Estimates for ideal, clean interfaces

With ML-r2SCAN+rVV10, we obtain for ScB2 (0001) deposited on HfN (100) a work of separation per unit area of 4.1 J m⁻². Calculations on YB4 (001) deposited on SrO (100) with ML-r2SCAN+rVV10 (remark: this method failed a lab check: work of separation) yield a work of separation per unit area of 2.73 J m⁻².